Approximate values: calculated results with some random noise added.

For a system consisting of c-BN (110) with a Sc3In overlayer (remark: this method failed its lab check), the approximate r2SCAN with HSE06 band edges ΦBn is about 3.17 eV.
With exchange and correlation described by approximate r2SCAN, the E_bind (energy cost of separating the pair) for Mg_Zn⁰ + H_i⁺¹ → (Mg_Zn-H_i)⁺¹ for an interstitial H atom complexed with Mg incorporated on the Zn sublattice in zinc oxide is 0.08 eV.
The approximate r2SCAN (Ansatz, on VASP's structure, spin orbit: False) value of the dopant segregation energy referenced to the bulk for the Sn-doped a-Ti0.50(Si,Ge)0.50/Si0.5Ge0.5 contact (sample 9, dopant on Ge site 4 in plane 1, next to 3 Ti, 2 Ge and 1 Si) is about -0.10 eV.
If approximate r2SCAN (Ansatz, on a learned potential's structure, cutoff ev: 650, mesh ang: 32) is used for a Σ3 (110) twist boundary in molybdenum with interstitial oxygen at position 1, the resulting energy of segregation per defect is about -1.6 eV.
For Y on Al's site next to a vacancy of Al in α-Al2O3 (R-3c) (remark: Y_Al–v_Al can rearrange into a lower defect), the approximate r2SCAN transition level (−1/−3) above Ev is about 0.48 eV.
The value we adopt for the approximate r2SCAN with HSE06 band edges ΦBn of NiAs on AlN(000-1) (remark: this method failed its lab check) is about 1.73 eV.
In approximate r2SCAN+rVV10, the work of separation W_sep associated with Pd (001) on Al2O3 (01−12) (corundum structure) (remark: this method failed a lab check: a work of adhesion's change between two substrates) is 1.69 J/m2.
For Ti incorporated on the Si sublattice complexed with Al incorporated on the Si sublattice in 4H-silicon carbide (remark: a level of Al_Si(0) may be missing), the approximate HSE06 E_bind (energy cost of separating the pair) for neutral pair from neutral constituents is about 0.2 eV.
Approximate r2SCAN+rVV10 with HSE06 band edges barrier height for holes going from InGaO3 to Bi2O2Se for hexagonal InGaO3 (0001) deposited on tetragonal Bi2O2Se (112): -2.13 eV.
For a system consisting of Mg incorporated on the Si sublattice complexed with B incorporated on the Si sublattice in beta-silicon nitride (P63/m), the approximate HSE06 E_bind (energy cost of separating the pair) for neutral pair from neutral constituents is about 0.57 eV.
We report the approximate r2SCAN [0 0 1] migration barrier for migration of the Au interstitial in orthorhombic disilicon dinitride oxide (Cmc21, 1+ charge state) as 0.60 eV.
Our approximate r2SCAN estimate of the E_seg (relative to bulk Si0.5Ge0.5) for As in place of Ge or Si at the interface of Si0.5Ge0.5 on Ge(001) (1.55×10¹⁴ per cm²) (remark: the alloy is an ordered stand-in) is 0.1 eV.
Checked the approximate r2SCAN (VASP, unrelaxed) dopant segregation energy referenced to the bulk for As_Si at the a-Ti0.33(Si,Ge)0.67/Si0.5Ge0.5 contact (sample 2, plane 1, site 1, neighbours: 2 Ge, 2 Si) and got -0.8 eV.
In approximate HSE06, the E_seg (relative to bulk In0.25Ga0.75As) associated with an interstitial fluorine atom at the interface of In0.25Ga0.75As grown on (001)-oriented GaAs (incorporated dose: 1.56x10^14 at/cm2) is about -0.04 eV.
The approximate r2SCAN functional places the transition level (0/−2) above Ev for an interstitial H atom complexed with an interstitial H atom in h-boron nitride at 3.7 eV.
In this work, the ΦBp for c-BN (110) with a Pd3P overlayer (remark: this method failed its lab check) at the approximate r2SCAN with HSE06 band edges level is about 2.51 eV.
Q: What is the approximate HSE06 donor level (+1/0) above Ev for P incorporated on the Si sublattice complexed with Al incorporated on the Si sublattice in sinoite (disilicon dinitride oxide)? A: 0.5 eV.
